Estimates for ideal, clean interfaces

surrogate r²SCAN+rVV10 run on P63/mmc Be(10-11) on Fd-3m LaRh2(111) finished: work of separation = 2.75 J/m²
surrogate r²SCAN+rVV10 run on VRh3(110) on top of Pd2B(010) finished: work of separation = 4.09 J/m²
surrogate r²SCAN+rVV10 run on Ag(001) on Bi2O3(010) (bismite structure) (remark: this method failed a lab check: a work of adhesion's change between two substrates) finished: work of separation = 0.67 J/m²
surrogate r²SCAN+rVV10 run on Mo(111) on top of cubic ZnS(100) (remark: this method failed a lab check: work of separation) finished: work of separation = 2.56 J/m²
surrogate r²SCAN+rVV10 run on Hf(10-10) on top of MgTiO3(01-12) (remark: this method failed a lab check: work of separation) finished: work of separation = 2.59 J/m²
surrogate r²SCAN+rVV10 run on PdCoO2(01-15) on top of Ti3Se4(10-10) finished: work of separation = 2.32 J/m²
surrogate r²SCAN+rVV10 run on YbIn(110) on top of InSb(110) (remark: this method failed a lab check: work of separation) finished: work of separation = 1.32 J/m²
surrogate r²SCAN+rVV10 run on WSi2(110) on top of TiGa3(101) finished: work of separation = 3.22 J/m²
surrogate r²SCAN+rVV10 run on Ba2MgWO6(100) on top of ZrCl2(0001) finished: work of separation = 0.34 J/m²
surrogate r²SCAN+rVV10 run on NiAl(111) on top of Th3N4(01-15) (remark: this method failed a lab check: work of separation) finished: work of separation = 2.15 J/m²
surrogate r²SCAN+rVV10 run on HfB12(100) on top of YNi2(100) finished: work of separation = 5.24 J/m²
surrogate r²SCAN+rVV10 run on Pt(111) on Ti-ended Ti2SnC(0001) (211 MAX structure) (remark: this method has passed no lab check, and failed one on pairs that react) finished: work of separation = 6.09 J/m²
surrogate r²SCAN+rVV10 run on RbSmO2(0001) on top of PbBrF(001) finished: work of separation = 0.22 J/m²
surrogate r²SCAN+rVV10 run on P-3m1 Ta2C(01-11) on P63/mmc Pr(0001) finished: work of separation = 2.71 J/m²
surrogate r²SCAN+rVV10 run on GaF3(10-14) on top of Bi12GeO20(110) finished: work of separation = 0.97 J/m²
surrogate r²SCAN+rVV10 run on SrSnO3(010) on top of SrTiO3(110) finished: work of separation = 1.51 J/m²